Al0.0625Ga0.9375Sb/InSb on Al0.5625Ga0.4375Sb(001)
functional: ML-HSE06 + spin-orbit coupling
remark: this method failed a lab check
valence band offset of Al0.0625Ga0.9375Sb with respect to InSb: -0.31 eV

P4/nmm Bi2OS2(001) on I41/a SrWO4(101)
functional: ML-r2SCAN+rVV10 with HSE06 band edges
valence band offset of Bi2OS2 with respect to SrWO4: 1.89 eV

CuNb on top of a-ZrO2
functional: ML-r2SCAN
remark: a learned potential made the glass
W_sep (unrelaxed): 2.00 J/m²

K3Sc7O9Se3 (P3m1)
functional: ML-r2SCAN
predicted band gap Eg: 1.82 eV

lutetium yttrium sulfide (LuY3S6) (P21/m, #11)
functional: ML-HSE06
predicted band gap Eg: 1.80 eV

Co3MoNi4O18P2 (P21, #4)
functional: ML-HSE06
predicted band gap Eg: 1.26 eV

Y-Cu-Pt-In compound Y2Cu3PtIn2 (P3m1, #156)
functional: ML-r2SCAN
formation enthalpy: -0.55 eV per atom

melt-quenched amorphous B79Si21 (mass density 1.772 g cm⁻³)
functional: ML-r2SCAN+rVV10
remark: a learned potential made the glass
formation energy relative to the pure elements: 0.38 eV per atom

CoPt(001) on a NiAs2(110) [I4122] substrate
functional: ML-r2SCAN+rVV10 with HSE06 band edges
remark: this method failed a lab check
electron barrier height: 0.37 eV

Zn2PN3(100)/LaN(100) junction
functional: ML-r2SCAN+rVV10 with HSE06 band edges
valence band offset of Zn2PN3 with respect to LaN: -0.87 eV

Ca2Cd6O16Pd3Ru (Pbam, #55)
functional: ML-r2SCAN
average lattice thermal conductivity κL at 300 K without isotope scattering (Boltzmann transport equation, r2SCAN): 4.2 W/mK

H16C12S2BrNO5 (P-1)
functional: ML-r2SCAN+rVV10
predicted band gap Eg: 3.22 eV

Bi2KRb2S6Sc (P1, #1)
functional: ML-r2SCAN+rVV10
remark: without LO-TO splitting
maximum zone-center phonon frequency (no LO-TO splitting): 316 cm⁻¹

lanthanum vanadium oxide (LaVO4) (I41/a, #88), oxygen interstitial
functional: ML-HSE06
remark: further charges may be stable
(1+/0) charge transition level above the VBM: 1.14 eV

GeMnSb2 (I-42d, #122)
functional: ML-r2SCAN+rVV10
rigidity modulus: 14.9 GPa

Si0.125Ge0.84375Sn0.03125/Si1−xSnx (x = 0.125) heterojunction (substrate: Si0.1875Ge0.8125(001))
functional: ML-HSE06 + spin-orbit coupling
remark: this method failed a lab check
conduction band offset of Si0.875Sn0.125 with respect to Si0.125Ge0.84375Sn0.03125: -0.48 eV

Ir(111) on TaN-ended Ta2N(11−21) (ε-Fe2N structure)
functional: ML-r2SCAN+rVV10
remark: this method failed a lab check
work of separation (WoS): 5.25 J/m²

bismuth silver telluride (BiAgTe) (C2/m, #12), (2 0 -1) slab
functional: an ML model of the study of adsorption in HSE06+D4 (starting from r2SCAN+rVV10's structures)
adsorption energy of chlorine from HSE06 with the D4 dispersion correction: -0.30 eV

NaBr(100)/Cu2CdSiTe4(001) stack
functional: ML-r2SCAN+rVV10
remark: this method failed a lab check
work of interfacial separation: 0.32 J/m²

I2NiO6 (P21, #4)
functional: ML-r2SCAN+U
electronic part of the relative permittivity (εel): 4.06

CsLiZrS3 (Cmcm), (111) surface
functional: ML-r2SCAN
E_vac − E_VBM: 4.93 eV

Cl4GeRb2 (I4/mmm, #139)
functional: ML-r2SCAN+rVV10
conduction-band effective mass: 0.33 m_e

Rh(001) on MoSi2(101) (molybdenum disilicide structure)
functional: ML-r2SCAN+rVV10
remark: this method failed a lab check
work of separation (WoS): 5.10 J/m²

Sc7CrC7N (Imm2)
functional: ML-r2SCAN
predicted band gap Eg: 0.00 eV